Machine-learning estimates, not calculations

surrogate r²SCAN+rVV10 run on tetragonal BaO2 (110) on top of zinc-blende ZnTe (111)B finished: work of interfacial separation = 0.49 J/m^2
surrogate r²SCAN+rVV10 run on hexagonal Ni3N (0001) on top of cubic CeO2 (111) (remark: this method failed a lab check: work of separation) finished: work of interfacial separation = 1.91 J/m^2
surrogate r²SCAN+rVV10 run on tetragonal Ta2B (101) on top of B2 TiTc (100) finished: work of interfacial separation = 5.55 J/m^2
surrogate r²SCAN+rVV10 run on Im-3m Cs(110) on Fm-3m Li2Te(111) (remark: this method failed a lab check: work of separation) finished: work of interfacial separation = 0.31 J/m^2
surrogate r²SCAN+rVV10 run on orthorhombic Pd3Te2 (021) on top of orthorhombic Ru5Si3 (100) finished: work of interfacial separation = 2.94 J/m^2
surrogate r²SCAN+rVV10 run on cubic YPo (100) on top of tetragonal Mo5Ge3 (100) finished: work of interfacial separation = 1.8 J/m^2
surrogate r²SCAN+rVV10 run on Pnma NiGe(101) on P4/mbm YB4(100) finished: work of interfacial separation = 2.79 J/m^2
surrogate r²SCAN+rVV10 run on tetragonal Ni3P (110) on top of cubic Ir3Ge7 (110) finished: work of interfacial separation = 2.32 J/m^2
surrogate r²SCAN+rVV10 run on fcc Au (111) on top of cubic CsF (100) (remark: this method failed a lab check: work of separation) finished: work of interfacial separation = 0.35 J/m^2
surrogate r²SCAN+rVV10 run on orthorhombic W2C (101) on top of cubic LaPd3 (111) finished: work of interfacial separation = 3.07 J/m^2
surrogate r²SCAN+rVV10 run on hexagonal Ti (0001) on top of spinel ZnCr2O4 (111) (remark: this method failed a lab check: work of separation) finished: work of interfacial separation = 4.07 J/m^2
surrogate r²SCAN+rVV10 run on orthorhombic Cu2GeTe3 (101) on top of trigonal CaMg2Bi2 (0001) (remark: this method failed a lab check: work of separation) finished: work of interfacial separation = 0.76 J/m^2